# Learned estimates of DFT results for real and hypothetical materials (not simulated directly)

a-In$_{11}$As$_{20}$Te$_{17}$S$_{52}$ (at.%) by ML-r2SCAN with HSE06's shift (remark: a learned potential made the glass; this method failed a lab check) => estimated Tauc-plot optical bandgap 1.2 eV
Y4Al3ZnFeSn3 in C2/m by ML-r²SCAN => plasma energy 2.0 eV
TaAl8Fe8Si7Ru8 in F-43m by ML-r²SCAN => estimated band gap 0.0 eV
ZnLi$_{2}$SiC$_{2}$ in I$\bar{4}$2d, C diffusion via vacancies, path: the easiest by ML-r2SCAN on a learned potential's paths => E$_{mig}$ 2.3 eV